## Hf9Sn5Ge2O32 (P-42m)
ML-DFT-r2SCAN results
heat of formation: -2.93 eV per atom

## P63/mmc WSe2(0001) on Fm-3m Li2Se(110)
ML-r2SCAN+rVV10 with HSE06 band edges results
valence band offset ΔE$_{v}$ (positive if lower in the substrate): 0.65 eV

## Ca(SCN)2 (C2/c), Li on Ca's site
ML-DD-RSH-CAM results
remark: further charges may be stable
(-1/0) defect level above the top of the valence band: 1.21 eV

## amorphous Zr-Cu-Ti-Ta (35 at.% Cu, 19 at.% Ti and 5 at.% Ta, balance Zr)
ML-DFT-r2SCAN results
remark: a learned potential made the glass
mass density ρ$_{m}$: 7.26 g/cm^3

## MnH2P3O10 (P21/c)
ML-r2SCAN+U results
elastic shear modulus: 25.3 GPa

## InGeSe (#166)
ML-DD-RSH-CAM with spin-orbit coupling results
predicted band-gap energy: 0.81 eV

## Hf$_{2}$MgCdBr$_{12}$ (#14)
ML-r2SCAN+rVV10 results
hole effective mass: 4.8 m0

## amorphous SiO$_{2}$/HfO$_{2}$ with a mixed-oxide dipole layer (50% Lu, 50% Y)
ML-DFT-r2SCAN results
remark: a learned potential made the glass; this method failed a lab check; the HfO2 is largely crystalline
ΔV$_{T}$: -0.312 V